Recall: the ML-estimated mean atomic volume of orthorhombic EuCuFe₂ (space group Cmcm, No. 63) is 17.48 Å³ per atom.
Recall: the ML-estimated mean atomic volume of NaAs is 23.0 Å³ per atom.
Recall: the ML-estimated mean atomic volume of Ho₂Ga is 24.9 Å³ per atom.